Machine-learning estimates, not calculations

At the ML-estimated r2SCAN+rVV10 level, monoclinic TaAs₂ (20-1) grown on cubic Ni (111) shows a work of separation of 3.22 J/m². At the ML-estimated r2SCAN+rVV10 level, hexagonal Ru (10-11) grown on rhombohedral NiS (11-20) shows a work of separation of 3.13 J/m². According to ML-estimated r2SCAN+rVV10, hexagonal InGaO₃ (11-20) grown on cubic BeTe (110) has a work of separation of 0.98 J/m². According to ML-estimated r2SCAN+rVV10, R-3m KSmS2(10-14) on Pnma AlO2H(100) has a work of separation of 0.52 J/m². According to ML-estimated r2SCAN+rVV10, cubic Cu (100) grown on monoclinic BiO₂ (100) (remark: this method failed a lab check: work of separation) has a work of separation of 1.17 J/m². According to ML-estimated r2SCAN+rVV10, P42/mnm V8N(110) on I4/mmm Ba2ZnN2(001) (remark: this method failed a lab check: work of separation) has a work of separation of 2.18 J/m². According to ML-estimated r2SCAN+rVV10, I4/mcm Co2B(101) on I4/mmm In(001) has a work of separation of 2.52 J/m². According to ML-estimated r2SCAN+rVV10, cubic NdCd (100) grown on hexagonal Sc₅Si₃ (10-10) has a work of separation of 2.32 J/m². According to ML-estimated r2SCAN+rVV10, orthorhombic PtSi (011) grown on tetragonal InGaP₂ (100) [zincblende (110)] (remark: this method failed a lab check: work of separation) has a work of separation of 1.72 J/m². At the ML-estimated r2SCAN+rVV10 level, orthorhombic NiSb₂ (010) grown on hexagonal ScB₂ (11-20) shows a work of separation of 2.05 J/m². At the ML-estimated r2SCAN+rVV10 level, cubic HfN (100) grown on cubic HfRu (110) shows a work of separation of 3.29 J/m². According to ML-estimated r2SCAN+rVV10, Pm-3m ScAl3(100) on I4/mmm NbPd3(001) has a work of separation of 5.13 J/m².